# Values estimated by a neural network (not simulated directly)

[ML-r2SCAN+rVV10 on a learned potential's paths] Sn6As4OS (space group Pm), As vacancy diffusion, path: the easiest: migration barrier = 0.86 eV
[ML-r2SCAN+rVV10] C13H8BrNO3S (space group P-1): electron effective mass m* = 7.4 mₑ
[ML-DFT-r2SCAN] Ca3ScGe4 (space group Pmm2) (remark: without LO-TO splitting): highest phonon wavenumber at q = 0 (without LO–TO splitting) = 251 cm⁻¹
[ML-r2SCAN+rVV10] C5H8YN3 (space group P21/c): electron effective mass m* = 2.71 mₑ